amorphous Al53Ga44Ti3 oxynitride with 9% N was studied in ML-r2SCAN (remark: a learned potential made the glass), where its ΔE_form equals -2.58 eV per atom.